# Neural-network predictions

Task: estimate the ML-r2SCAN+rVV10 shifted to the HSE06 gap result for C₈H₁₄N₆Se₂Zn in P1̄.
Answer: n_∞ 1.80

Q: What does ML-r2SCAN+U shifted to the HSE06 gap give for Cu₃AgO₂ in Cmce?
A: The n_∞ is 2.57.

Task: estimate the ML-r2SCAN shifted to the HSE06 gap result for HfCaGeO₅ in P1̄.
Answer: n_∞ 1.84

Task: estimate the ML-r2SCAN+rVV10 shifted to the HSE06 gap result for ordered GaAs₀.₈P₀.₂ in P4̄m2.
Answer: n_∞ 3.20

Q: What does ML-r2SCAN shifted to the HSE06 gap give for InGeSbO6 in P-31c?
A: The n_∞ is 1.93.

Q: What does ML-r2SCAN+U shifted to the HSE06 gap give for TiGaO₄ in C2/m?
A: The n_∞ is 2.00.

Task: estimate the ML-r2SCAN+rVV10 shifted to the HSE06 gap result for Tl₃SrCs₃Br₇Cl in R3̄m.
Answer: n_∞ 1.83

Task: estimate the ML-r2SCAN shifted to the HSE06 gap result for Sr2CuF5 in C2/c.
Answer: n_∞ 1.513

Q: What does ML-r2SCAN shifted to the HSE06 gap give for ordered BaMg₀.₅Zn₀.₅C₂O₆ in R3̄?
A: The n_∞ is 1.70.

Q: What does ML-r2SCAN shifted to the HSE06 gap give for PdZn₂K₃F₉ in P3̄m1?
A: The n_∞ is 1.561.

Q: What does ML-r2SCAN shifted to the HSE06 gap give for Ca₂Sb₂O₇ in C2/m?
A: The n_∞ is 1.75.

Task: estimate the ML-r2SCAN shifted to the HSE06 gap result for VCaO₂N in Pmc2₁.
Answer: n_∞ 2.60

Task: estimate the ML-r2SCAN shifted to the HSE06 gap result for La₃B₅O₁₂ in I4̄3m.
Answer: n_∞ 1.82

Q: What does ML-r2SCAN+rVV10 shifted to the HSE06 gap give for B₁₅H₁₈O₃Te in P2₁?
A: The n_∞ is 1.81.

Q: What does ML-r2SCAN shifted to the HSE06 gap give for RuNdRbH₆ in P2/m?
A: The n_∞ is 2.13.

Task: estimate the ML-r2SCAN+rVV10 shifted to the HSE06 gap result for C₆H₅K₂LiO₇ in P1̄.
Answer: n_∞ 1.574

Task: estimate the ML-r2SCAN shifted to the HSE06 gap result for GaPt₂Zr₂Sb in I4̄2d.
Answer: n_∞ 3.93

Task: estimate the ML-r2SCAN shifted to the HSE06 gap result for NiK₂H₄ in I4/mmm.
Answer: n_∞ 1.72

Task: estimate the ML-r2SCAN+rVV10 shifted to the HSE06 gap result for C₈H₁₈O₁₂U in P1̄.
Answer: n_∞ 1.597

Q: What does ML-r2SCAN+rVV10 shifted to the HSE06 gap give for PaRbCs₂Te₄ in P2/m?
A: The n_∞ is 2.37.

Task: estimate the ML-r2SCAN shifted to the HSE06 gap result for FeP₃O₉ in P1̄.
Answer: n_∞ 1.65

Q: What does ML-r2SCAN+rVV10 shifted to the HSE06 gap give for TaP10N2H10Cl4 in C2/m?
A: The n_∞ is 2.15.

Q: What does ML-r2SCAN+U shifted to the HSE06 gap give for CrCaAs₂O₈ in Pccn?
A: The n_∞ is 1.91.

Task: estimate the ML-r2SCAN+rVV10 shifted to the HSE06 gap result for H₁₄C₂₀BrN₄ClO₄ in P1.
Answer: n_∞ 1.85